Q: What does ML-r2SCAN+rVV10 with HSE06 band edges give for a Ta_Si center in triclinic BeGaSiP3 (space group No. 1) (remark: further charges may be stable)?
A: The acceptor ionization energy (0/-1) is 1.56 eV.

Q: What does ML-r²SCAN give for an isolated Pt impurity in hexagonal titanium (space group No. 194)?
A: The heat of solution ΔH_sol from the pure element is -1.80 eV.

Q: What does ML-r2SCAN+rVV10 give for the (2-1-11) surface of Li3InCl6 (space group P-31c) (from the bulk band edges)?
A: The ionisation energy is 8.21 eV.

Q: What does ML-HSE06 give for Pr3NiTe (space group P21/m) (remark: 4f levels left out)?
A: The predicted E_gap is 0.00 eV.

Task: estimate the ML-r²SCAN result for a La2Sb contact to c-BN(110).
Answer: interface energy per unit area 2.49 J/m²

Task: estimate the ML-r²SCAN result for AgSiTe (space group Pnma) (temperature: 300).
Answer: Tr(κ_L)/3 of the isotopically pure material at 300 K (BTE, r2SCAN functional) 0.96 W m⁻¹ K⁻¹

Task: estimate the ML-r²SCAN result for the (010) surface of SnTe (space group Cmc21).
Answer: ionisation energy 4.44 eV

Task: estimate the ML-r²SCAN result for tetragonal SrBiSbPd8 (space group No. 123).
Answer: plasma energy ħω_p 3.36 eV

Q: What does ML-r2SCAN+rVV10 give for a-Te0.67Ge0.24Se0.09 (remark: a learned potential made the glass)?
A: The material density is 5.29 g/cc.

Task: estimate the ML-r²SCAN result for the (110) surface of Y3Ir (space group Pnma).
Answer: electron work function 3.22 eV

Task: estimate the ML-r2SCAN with hybrid band edges result for amorphous Al0.8Ti0.2O1.6 on 4H-SiC (remark: a learned potential made the glass; this method failed a lab check).
Answer: conduction band offset (Al0.8Ti0.2O1.6 relative to 4H-SiC) 0.50 eV

Q: What does ML-r2SCAN+rVV10 with HSE06 band edges give for I4/mmm Dy2O2Te(102) on Pmn21 AgCd2GaS4(010) (remark: 4f levels left out)?
A: The valence band offset (Dy2O2Te relative to AgCd2GaS4) is 1.23 eV.

Q: What does ML-r2SCAN with HSE06's shift give for amorphous hafnium aluminum oxynitride (Al/(Hf+Al) = 0.49, N/(N+O) = 0.37) (remark: a learned potential made the glass; this method failed a lab check)?
A: The predicted Tauc bandgap E_g is 3.86 eV.

Task: estimate the ML-r2SCAN+rVV10 result for the (0001) surface of Ca2Hf3 (space group R-3m).
Answer: specific surface energy 0.50 J/m²

Task: estimate the ML-r2SCAN and HSE06 result for C16H16BrNO (space group P21).
Answer: optical dielectric constant 2.86

Q: What does ML-r²SCAN give for the (011) surface of La6PdAu2C (space group P21/c)?
A: The specific surface energy is 0.81 J/m².

Q: What does ML-r2SCAN+rVV10 with HSE06 band edges give for Ta(110) on SrO(001) (rock salt structure)?
A: The Schottky barrier Φ_n is 0.60 eV.

Q: What does ML-r2SCAN with HSE06 band edges give for a SrGe contact to AlN(0001) (remark: this method failed a lab check)?
A: The Schottky barrier Φ_n is 1.40 eV.

Task: estimate the ML-r2SCAN+rVV10 result for a film of hexagonal Pm(0001) on tetragonal MnGa(101) (remark: this method failed a lab check).
Answer: interfacial work of separation 2.67 J/m²

Q: What does ML-r2SCAN+rVV10 give for a-Si0.61As0.3Te0.09 (remark: a learned potential made the glass)?
A: The E_form is 0.08 eV per atom.

Q: What does ML-r2SCAN+rVV10 with HSE06 band edges give for a Ga_Te center in monoclinic arsenic(III) telluride (space group No. 12) (Δμ at the growth limit of lowest defect ΔH_f) (remark: further charges may be stable)?
A: The formation energy for E_F in the middle of the band gap is 1.08 eV.

Task: estimate the ML-r2SCAN and PBEsol+U result for SrCu2TiS4 (space group I222).
Answer: optical dielectric constant 9.2

Task: estimate the ML-r²SCAN result for a (001)-oriented triclinic CuPd2F6 surface (space group No. 2).
Answer: specific surface energy 0.35 J/m²

Task: estimate the ML-r2SCAN and r2SCAN+rVV10 result for orthorhombic ordered RaS0.25Se0.75 (space group No. 47).
Answer: optical dielectric constant 4.58

Q: What does ML-r²SCAN give for a pair of Ga_Cu and Cu_Ga antisite defects in orthorhombic Al2Ga6Cu3NiO16 (space group No. 63) (charge: 0)?
A: The site-exchange energy for two neighboring atoms is 0.29 eV.

Q: What does ML-r2SCAN+rVV10 with HSE06 band edges give for cubic Ir(110) deposited on cubic ScPtSb(110) (remark: this method failed a lab check)?
A: The Schottky barrier Φ_n is 0.85 eV.

Q: What does ML-r2SCAN+rVV10 give for a film of AlGaP2(100) [P-4m2] [zincblende (110)] on orthorhombic AlInN2(100) [wurtzite (11-20)] (remark: this method failed a lab check)?
A: The interfacial work of separation is 1.74 J/m².

Task: estimate the ML-r2SCAN+rVV10 result for a-Ta0.42Se0.38Sb0.2 (remark: a learned potential made the glass).
Answer: E_form -0.39 eV per atom

Task: estimate the ML-r²SCAN result for a (010)-oriented orthorhombic AuRu6Li5 surface (space group No. 65).
Answer: electron work function 2.85 eV

Q: What does ML-r2SCAN+rVV10 give for orthorhombic Mg3Zn3Si6As8P4 (space group No. 17)?
A: The effective mass of holes is 0.48 mₑ.

Q: What does ML-r2SCAN+rVV10 give for a film of β-Mn-type Mo3Al2C(100) on orthorhombic GeSe(001) (remark: this method failed a lab check)?
A: The interfacial work of separation is 2.03 J/m².

Task: estimate the ML-r2SCAN+rVV10 result for bilayer ScGaCl (remark: this method failed a lab check).
Answer: work of adhesion 0.262 J/m²